Learned estimates of DFT results for possibly hypothetical materials (not simulated directly).

Crystal	Symmetry	Method	R(550 nm) [%]
BaPtIn	Imm2	ML-r²SCAN	49.0
Sc3Bi2In	P-3m1	ML-r²SCAN	48.1
Ta3W	Cmmm	ML-r²SCAN	46.9
Tm5In2Ga3Pt5	Imm2	ML-r²SCAN	48.6
LaAu10Bi	Pmmm	ML-r²SCAN	55.5
La3AuSe2	P-3m1	ML-r2SCAN+rVV10	25.9
NiRu4Mg3	R-3m	ML-r²SCAN	61.9
BaZn2Ga3Ni5Pt10	Pmm2	ML-r²SCAN	58.3